A fitted model's guesses for known or invented materials (not first-principles results)

compound & space group & functional & ferromagnetic stabilization energy relative to the lowest competing magnetic order [meV per magnetic atom] \\
\hline
CaCoP4O12 & C2/c & ML-r2SCAN+U & 0 \\